- La$_{3}$Ba$_{2}$S$_{3}$F$_{7}$ [Cmm2, No. 35], temperature: 300 K: ML-r²SCAN lattice contribution to the thermal conductivity 1.6 W/m-K
- In$_{3}$Rh$_{4}$La [P4/mmm, No. 123]: ML-r²SCAN lowest volume plasmon energy E$_{p}$ 12 eV
- Lu3Ni4Ge7O [Cmmm]: ML-r²SCAN VLT (10 nm film) 25 %
- VScSb [Pnma, No. 62]: ML-r²SCAN ε″ (interband, 5 eV) 9
- NaLi$_{2}$S$_{3}$H$_{3}$ [P2$_{1}$/m, No. 11]: ML-r2SCAN shifted to the HSE06 gap refractive index extrapolated to infinite wavelength 1.8
- NiCu$_{2}$Sr$_{2}$O$_{2}$S$_{2}$ [I4/mmm, No. 139]: ML-r²SCAN sound velocity v$_{T}$ (shear mode) 2.9 km s⁻¹
- Ga$_{2}$Cu$_{2}$Si [Pmmn, No. 59]: ML-r²SCAN absorptance averaged over the solar spectrum in the opaque limit 29 %
- Sr$_{3}$NaSbO$_{6}$ [R$\bar{3}$c, No. 167]: ML-r²SCAN binding energy of the hole polaron 332 meV
- IrLa$_{5}$Ge$_{2}$ [Pbam, No. 55]: ML-r²SCAN average sound velocity 2.0 km s⁻¹
- Fm$\bar{3}$m Co$_{2}$FeAl(110)/Ibam SiSe$_{2}$(010): ML-r2SCAN+rVV10 with HSE06 band edges (remark: this method failed a lab check) Schottky barrier to the valence band 1.6 eV
- ZnTiF6·6H2O [R-3]: ML-r2SCAN+rVV10 volume per atom 9.2 A^3/atom
- TiGd$_{2}$O$_{5}$ [P2$_{1}$/c, No. 14]: ML-r²SCAN second-order elastic constant C$_{11}$ 177 GPa
- ScPSe$_{3}$S [P$\bar{1}$, No. 2], F-on-Se substitution, under the most favorable growth conditions for the defect: ML-r2SCAN+rVV10 with HSE06 band edges (remark: further charges may be stable) defect formation energy at the valence band maximum (q = +1) 0.4 eV
- TaMnCrO6 [P42nm]: ML-r2SCAN+U shifted to the HSE06 gap refractive index for 589 nm light polarised normal to the c axis 2.6
- InCr$_{4}$Al [F$\bar{4}$3m, No. 216]: ML-r²SCAN largest magnetic moment from the spin density integrated over an atomic sphere 3.0 Bohr magnetons
- Zn2HfO4 [R-3m]: ML-r²SCAN predicted minimum direct band gap 2.7 eV